Machine-learning estimates, not calculations

wurtzite aluminum nitride (P63mc), In_Al–Be_Al center by surrogate HSE06 hybrid DFT → pair binding energy for EF = Ev + Eg/2 (isolated defects minus complex) 0.08 eV
alpha-quartz silica (P3221), O_i–Se_O center by ML-estimated HSE06 hybrid DFT → pair binding energy for neutral pair from neutral constituents (isolated defects minus complex) 2.48 eV
HfSiO4 (I41/amd), vacancy of Si next to interstitial Co by surrogate HSE06 hybrid DFT → pair binding energy for V_Si[0] + Co_i[+2] → (V_Si–Co_i)[+2] (isolated defects minus complex) 3.35 eV
diamond cubic silicon, Ni_i–Pd_Si center by ML-HSE06 hybrid DFT → pair binding energy for Pd_Si[0] + Ni_i[0] → (Pd_Si–Ni_i)[0] (isolated defects minus complex) 0.5 eV
α-gallium nitride, Fe_i–Sc_Ga center by ML-predicted HSE06 hybrid DFT → pair binding energy for Sc_Ga[0] + Fe_i[+2] → (Sc_Ga–Fe_i)[+2] (isolated defects minus complex) 0.28 eV
theta-Al2O3 (C2/m), La on Al's site next to a vacancy of O by surrogate HSE06 hybrid DFT → pair binding energy for La_Al[0] + V_O[0] → (La_Al–V_O)[0] (isolated defects minus complex) 0.95 eV
monoclinic gallium oxide, Cr_i–C_i center by estimated HSE06 hybrid DFT → pair binding energy for C_i[+2] + Cr_i[+2] → (C_i–Cr_i)[+4] (isolated defects minus complex) -1.05 eV
monoclinic ZrO2 (P21/c), P on O's site next to Ta on Zr's site by estimated HSE06 hybrid DFT → pair binding energy for P_O[+7] + Ta_Zr[+1] → (P_O–Ta_Zr)[+8] (isolated defects minus complex) -1 eV